According to ML-HSE06 + spin-orbit coupling, the interface of InSb with InSb0.125As0.875 (substrate: AlSb(001)) (remark: this method failed a lab check) has a ΔEv (first layer relative to the second layer) of 0.72 eV.
According to ML-r2SCAN meta-GGA, U2MnN3 (space group #71) has a ħω_p of 2.02 eV.
According to ML-r2SCAN with hybrid band edges, the a-Hf0.8Sr0.2O1.8/GaN interface (remark: a learned potential made the glass; this method failed a lab check) has an electron tunneling barrier of 2.00 eV.
According to ML-HSE06 + spin-orbit coupling, Si0.28125Ge0.71875/Cd0.0625Mg0.9375S on Si(001) (remark: this method failed a lab check) has a ΔEv (first layer relative to the second layer) of 2.49 eV.